To the reader: each result here is what a machine-learned model estimates the named functional would give, not a calculation or measurement. Some random noise has been added.

Modelling PtCoO2(01-12) covered first with 1.9e14 atoms/cm² of silicon and then with Pt(111) (remark: not checked against measurements) with ML-predicted r2SCAN, one finds that the work of separation (relaxed, with the impurity staying on whichever surface gives the lower energy) is 1.59 J m⁻².
We report the ML-predicted r2SCAN interface segregation energy (lowest-energy interface site minus semiconductor bulk site) for interstitial nitrogen at the buried interface of Nb5Si3 (relaxed from COD 1528784)-covered Ge(001) (remark: an idealized interface) as about -1.3 eV.
If you need the work of separation for Pt(111) on PbF2(111) with 6.7e14 magnesium atoms per square centimetre between them (remark: this method failed a lab check: a work of adhesion's change between two substrates), ML-predicted r²SCAN+rVV10 gives 2.1 J m⁻².
The ML-predicted HSE06 functional places the binding energy (positive if they attract) (between neutral defects) for the manganese-lithium pair (MnGe–LiGe) in diamond-cubic germanium at 1.2 eV.
If ML-predicted HSE06 is used for the H–Mn complex (H_O–Mn_i) in hexagonal lanthanum(III) oxide, the resulting E_bind for neutral pair from neutral constituents (> 0 is attractive) is 3.26 eV.
In the case of a Ni–Y defect pair (Ni$_{i}$–Y$_{Ge}$) in zinc-blende Si$_{0.5}$Ge$_{0.5}$ (ordered arrangement of the alloy atoms), the association energy (neutral pair from neutral constituents, energy released on pairing) from ML-predicted HSE06 is about 2.18 eV.
Note on the complex formed by Sc on the Si site and Be on the Si site in zincblende Si0.5Ge0.5 (atomically ordered alloy): binding energy (energy cost of separating the pair) for neutral pair from neutral constituents with ML-predicted HSE06 is 0.1 eV.
As for Ta on Si's site next to interstitial Nb in zinc-blende SiGe (F-43m, an ordered alloy), the pairing energy (positive = bound) for neutral pair from neutral constituents with ML-predicted HSE06 comes out at 1.7 eV.
The predicted segregation energy for a single gallium atom replacing Ge at the boundary between Ge(110) and a film of NiB (remark: an idealized interface), using ML-predicted r2SCAN, is about -0.8 eV.
The relaxed work of separation (cost per unit area of detaching the film, with the impurity on the more favourable face) that ML-predicted r²SCAN+rVV10 assigns to Ru(0001) deposited over an amount of sulfur equivalent to 1/2 ML on Si-terminated La2SiO5(010) (remark: this method failed a lab check: a work of adhesion's change between two substrates) is about 0.3 J m⁻².
Checked the ML-predicted r2SCAN segregation energy (negative when the best interface site is more stable than a site inside the semiconductor) for Pt3Sn on Si(001) with substitutional selenium on the Si site at the interface (remark: an idealized interface) and got -2.08 eV.
With exchange and correlation described by ML-predicted r2SCAN, the relaxed separation energy per unit area for Pt-terminated PtCoO2(0001) covered first with an amount of silicon equivalent to 0.86 ML and then with Au(111) (remark: not checked against measurements) is 1.75 J m⁻².
